Machine-learning estimates, not calculations

## sapphire (Al2O3), Sn_Al-Y_Al pair
ML-HSE06 results
binding energy (positive if they attract) (Sn_Al(+1) + Y_Al(0) → Sn_Al–Y_Al(+1)): 0.12 eV